Estimates, from a fitted model

Columns: ML-estimated maximum zone-centre phonon frequency [cm⁻¹]; ML-estimated Debye θ [K]; ML-estimated enthalpy of formation from the elements [eV/atom]
MnH₇C₉Br₂N₃ = 3200 232 -0.08
Ga₂CrS₆ = 450 271 -0.75
La₂CoIr₀.₇₇Ti₀.₂₃O₆ = 660 339 -2.62
Ba0.72Sr0.28TiO3 = 660 436 -3.45
K₂Hf₀.₉₉₂Re₀.₀₀₈Br₆ [Fm3̄m] = 230 135 -1.87
Sr₂Fe₀.₄₁Ni₀.₅₉Te₀.₉₁O₆ = 750 412 -2.30
ZrC0.74O0.26 = 610 646 -1.61
Cs₂GeI₆ = 200 102 -0.98
NaSc₁.₆Ta₀.₄O₄ = 740 546 -3.35
Nb₄ZrN₇ = 740 634 -1.23
RbGd7S11 = 340 263 -2.30
CuN₄F₁₀ = 1500 194 -0.83
PtLi₂Cl₆ = 380 210 -1.28
GdBS₃ [P2₁/m] = 850 300 -1.46
La₂Li₀.₁₄Cu₀.₈₆O₄ = 630 388 -2.99
BiVSO₆ = 1200 327 -1.78
YCsB₄H₁₆ = 2600 270 -0.30
RhCsC₂ = 1800 187 0.06
CsCrSe2 = 260 216 -1.02
Ta₃Br₈ [R3̄m] = 280 148 -1.03
NiGdSb = 200 299 -0.95
MnZnFe2O6 = 660 508 -1.76
Cs₂Hf₀.₉₉₂Tc₀.₀₀₈Cl₆ [Fm3̄m] = 320 139 -2.32
Cu₄MnYb = 270 277 -0.13